Rough figures, taken from calculations and perturbed at random

1. magnesium oxide, Ga-Sc pair (GaMg–ScMg): approximate HSE06 E$_{bind}$ (Ga$_\text{Mg}$′ + Sc$_\text{Mg}^{•}$ → (Ga$_\text{Mg}$-Sc$_\text{Mg}$)$^{×}$, energy released on pairing) 0.77 eV
2. monoclinic HfO2 (P21/c), In on Hf's site next to Sc on Hf's site: approximate HSE06 E$_{bind}$ (In$_\text{Hf}$′ + Sc$_\text{Hf}$′ → (In$_\text{Hf}$-Sc$_\text{Hf}$)′′, energy released on pairing) -0.48 eV
3. gallium nitride, C-C pair (CGa–CGa): approximate HSE06 E$_{bind}$ (C$_\text{Ga}^{•}$ + C$_\text{Ga}^{•}$ → (C$_\text{Ga}$-C$_\text{Ga}$)$^{••}$, energy released on pairing) 0.96 eV
4. Si2N2O (Cmc21), vacancy of N next to interstitial H: approximate HSE06 (remark: v_N–H_i(0) can rearrange into a lower defect; v_N–H_i can rearrange into a lower defect) (2+/0) level relative to the valence band maximum 1.76 eV